This document contains no calculations or measurements, only machine-learned estimates of what each named method would give. Some random noise has been added.

The energy of segregation (dopant at the optimal interface site minus dopant in the semiconductor) for an interstitial W atom at an interface site in the In/Si(110) stack (remark: an idealized interface), according to estimated r2SCAN, is -1.3 eV.
Within the estimated r2SCAN approximation, the segregation energy for Zn on a host lattice site at the interface of SiGe(001) with an overlayer of YSe (remark: an idealized interface) takes the value 0.0 eV.
Question: For Pd at an interstitial site at the plane of contact between Ca and Si(001) (remark: an idealized interface), what is the interfacial segregation energy in estimated r2SCAN? Answer: about -2.41 eV.
For reference, the estimated r2SCAN interfacial segregation energy for an interface between NiGe and Si(111) containing the N interstitial (remark: an idealized interface) is -1.6 eV.
We consider Hf at an interstitial site at an interface site in the Ru2Si (Co2Si type)/SiGe(110) stack (remark: an idealized interface), for which the estimated r2SCAN minimum segregation energy (interface minus semiconductor interior, at the most favourable site) is -2.6 eV.
According to estimated r2SCAN, the dopant segregation energy for Ge occupying one Si site at the interface of Si(110) with an overlayer of WB (remark: an idealized interface) equals -0.05 eV.
Estimated r2SCAN | an interstitial Pt atom at the plane of contact between LaGe and Si(111) (remark: an idealized interface) | energy of segregation (dopant at the optimal interface site minus dopant in the semiconductor) | -2.03 eV
Going by estimated r2SCAN, the dopant segregation energy (best interface site relative to the semiconductor interior, negative if the interface is preferred) for HfC on Ge(111) with Mg occupying one Ge site at the interface (remark: an idealized interface) should be -1.8 eV.
Estimated r2SCAN puts the segregation energy (dopant energy at the best interface site minus that inside the semiconductor) for one P atom in place of a host Ge atom at the Ge(110) face beneath a layer of Ni2Ge (Co2Si type) (remark: an idealized interface) at -1.3 eV.
In estimated r2SCAN, the segregation energy (final minus initial energy as the dopant leaves the semiconductor interior for the best interface site) associated with the Mg_Ge substitutional defect at the boundary between Ge(001) and a film of IrSn (remark: an idealized interface) is about -1.5 eV.
